compound	theory	remark	electron barrier [eV]
Sb(01-12) contact to ML Bi2Se3	ML-r2SCAN+rVV10 with HSE06 band edges	this method failed a lab check	-0.73
monolayer WSe2 on HfN(100)	ML-r2SCAN+rVV10 with HSE06 band edges	this method failed a lab check	0.42
Nb2CS2 contact to ML ZrSe3	ML-r2SCAN+rVV10 with HSE06 band edges	this method failed a lab check	0.94
Ni(100) contact to ML WS2	ML-r2SCAN+rVV10 with HSE06 band edges	this method failed a lab check	0.86
Ti3C2Cl2 contact to ML MoSSe (S side down)	ML-r2SCAN+rVV10 with HSE06 band edges	this method failed a lab check	0.31
ZrSiTe contact to ML WSe2	ML-r2SCAN+rVV10 with HSE06 band edges	this method failed a lab check	1.43
monolayer Bi2Se3 on IrTe2	ML-r2SCAN+rVV10 with HSE06 band edges	this method failed a lab check	-0.40
Sn(100) contact to ML GaSe	ML-r2SCAN+rVV10 with HSE06 band edges	this method failed a lab check	0.86
Cr(110) contact to ML PtTe2	ML-r2SCAN+rVV10 with HSE06 band edges	this method failed a lab check	1.03
NbN(100) contact to ML PdS2	ML-r2SCAN+rVV10 with HSE06 band edges	this method failed a lab check	0.80
Os(0001) contact to ML PbI2	ML-r2SCAN+rVV10 with HSE06 band edges	this method failed a lab check	0.24
monolayer PtTe2 on As(0001)	ML-r2SCAN+rVV10 with HSE06 band edges	this method failed a lab check	0.44
Nb(110) contact to ML HfS2	ML-r2SCAN+rVV10 with HSE06 band edges	this method failed a lab check	0.44
NiSi2(110) contact to ML PdS2	ML-r2SCAN+rVV10 with HSE06 band edges	this method failed a lab check	0.68
TaSe2 contact to ML PtTe2	ML-r2SCAN+rVV10 with HSE06 band edges	this method failed a lab check	0.98
monolayer PtTe2 on In(001)	ML-r2SCAN+rVV10 with HSE06 band edges	this method failed a lab check	0.67
Tl(10-10) contact to ML WSSe (Se side down)	ML-r2SCAN+rVV10 with HSE06 band edges	this method failed a lab check	0.59
HfTe2 contact to ML BiOBr	ML-r2SCAN+rVV10 with HSE06 band edges	this method failed a lab check	0.00
monolayer SnO on Y(10-10)	ML-r2SCAN+rVV10 with HSE06 band edges	this method failed a lab check	1.75
Zn(10-10) contact to ML phosphorene	ML-r2SCAN+rVV10 with HSE06 band edges	this method failed a lab check	0.39
TaN(100) contact to ML GaTe	ML-r2SCAN+rVV10 with HSE06 band edges	this method failed a lab check	0.47
VS2 contact to ML SnSe2	ML-r2SCAN+rVV10 with HSE06 band edges	this method failed a lab check	0.50
monolayer WSe2 on TiN(100)	ML-r2SCAN+rVV10 with HSE06 band edges	this method failed a lab check	0.20
monolayer WS2 on NbN(100)	ML-r2SCAN+rVV10 with HSE06 band edges	this method failed a lab check	0.24
HfSiS contact to ML PdSe2	ML-r2SCAN+rVV10 with HSE06 band edges	this method failed a lab check	1.02
monolayer GeSe on Ga(010)	ML-r2SCAN+rVV10 with HSE06 band edges	this method failed a lab check	0.94
Ir(100) contact to ML WS2	ML-r2SCAN+rVV10 with HSE06 band edges	this method failed a lab check	0.94
NiSi2(110) contact to ML GaTe	ML-r2SCAN+rVV10 with HSE06 band edges	this method failed a lab check	0.86
monolayer α-In2Se3 (octahedral In down) on IrO2(110)	ML-r2SCAN+rVV10 with HSE06 band edges	this method failed a lab check	0.13
Tl(0001) contact to ML WSSe (S side down)	ML-r2SCAN+rVV10 with HSE06 band edges	this method failed a lab check	0.21
monolayer MoSSe (S side down) on TiC(100)	ML-r2SCAN+rVV10 with HSE06 band edges	this method failed a lab check	0.35